Mg$_{4}$ZrAl$_{20}$Co$_{3}$ [P3m1] by ML-r2SCAN meta-GGA → elastic modulus (E) 141 GPa
Ta2FeSi3Ir3Ru3 [P21/m] by ML-r2SCAN meta-GGA → elastic modulus (E) 308 GPa
CaNiO(AsO4) [P212121] by ML-r2SCAN+U → elastic modulus (E) 112 GPa
ZrCuGa$_{2}$ [P4/mmm] by ML-r2SCAN meta-GGA → elastic modulus (E) 182 GPa
SrLaMnO$_{4}$ [Cmcm] by ML-r2SCAN+U → elastic modulus (E) 181 GPa
Zr5Ru3 [P4/mmm] by ML-r2SCAN meta-GGA → elastic modulus (E) 190 GPa
Cs$_{2}$Na$_{8}$Hg$_{3}$Ge$_{3}$F$_{24}$ [R3m] by ML-r2SCAN meta-GGA → elastic modulus (E) 35.2 GPa
Th2In4Te11 [C2/m] by ML-r2SCAN+rVV10 → elastic modulus (E) 35.0 GPa
MnIrSc [F$\bar{4}$3m] by ML-r2SCAN meta-GGA → elastic modulus (E) 129 GPa
MgGaON [Pca2$_{1}$] by ML-r2SCAN meta-GGA → elastic modulus (E) 194 GPa
LiLa$_{3}$Ge$_{3}$ [Cmcm] by ML-r2SCAN meta-GGA → elastic modulus (E) 89 GPa
C$_{2}$H$_{6}$Rb$_{3}$O$_{8}$P [P$\bar{1}$] by ML-r2SCAN+rVV10 → elastic modulus (E) 28.8 GPa